Properties predicted by machine learning for real and hypothetical materials (not simulated directly)

Q: What does ML-r2SCAN give for the neutral Sb vacancy in Ag6InSb (Pmm2, orthorhombic) (μ_Sb at the Sb-rich limit)?
A: The energy of formation is 0.83 eV.

Q: What does ML-r2SCAN give for non-crystalline SiO2–Na2O–B2O3 (78.8 mol% SiO2, 13.9 mol% Na2O, 7.3 mol% B2O3) (remark: a learned potential made the glass)?
A: The zero-frequency dielectric constant is 4.88.